Estimates, from a fitted model

# ML-estimated band gap [eV]; ML-estimated total thermal conductivity [W/(cm K)]; ML-estimated Debye temperature [K]
CsGdHgTe3, 1.83 0.0053 126
K2Pt0.75Pb0.25F6, 3.14 0.0104 215
NaBiSe1.6S0.4, 0.71 0.0064 206
Hg0.95Ni0.05S, 1.62 0.0071 138
AlSb0.15As0.85, 1.83 0.214 370
Ce0.7Hf0.3O2, 3.09 0.070 441
K2TiGe6O15, 3.82 0.0202 450
RbNb0.85Ta0.15O3, 3.42 0.0164 337
In0.78Ag1.22S2.05, 1.48 0.0068 203
Sr1.91La0.09FeSbO6, 2.36 0.0365 473
K24PrSn3Sb12As, 0.81 0.0057 166
LiPrSiO4, 6.68 0.0232 511
La0.15Y2.85Sb5Te12, 0.39 0.0092 185
Rb2SrTcSO5, 1.98 0.0158 273
AgGaSnSe4, 1.57 0.0085 193
MnGaCrO4, 3.02 0.054 547
Be0.8Zn0.2Te, 2.75 0.160 301
Cd0.85In0.15O, 2.48 0.0387 340
C0.96N0.04, 2.09 1.08 1011
As1.6GaHg4Br4.4, 2.12 0.00394 124
Bi2Se2.95O0.05 (R-3m), 0.32 0.0108 178
KLu7Se11, 1.92 0.0178 198
TeHgCl, 2.17 0.0054 132
LaPd0.9Pb0.1SbO6, 2.06 0.0413 371
Mo3Se4S4Pt, 1.02 0.083 255
InSb2O4I, 2.33 0.0147 250
CaNb2S6, 1.37 0.0267 275
BaSc2As4 (Pnma), 0.60 0.0208 296
CdYbO3, 3.35 0.0439 353
MnO2(SGe)2, 2.29 0.0291 288
Mg2P2Sr, 2.09 0.069 424
AgInPt2S6, 1.22 0.0293 232